orthorhombic LaIn₅ (Immm) was studied in ML-r²SCAN, where its Drude plasma energy ħΩ_p equals 5.03 eV. monoclinic SrGaRhAu (P2/m) was studied in ML-r²SCAN, where its Drude plasma energy ħΩ_p equals 4.25 eV. tetragonal YIr₂GaSi (P4/nmm) was studied in ML-r²SCAN, where its Drude plasma energy ħΩ_p equals 4.25 eV. tetragonal TiReSb (P4/nmm) was studied in ML-r²SCAN, where its Drude plasma energy ħΩ_p equals 2.77 eV.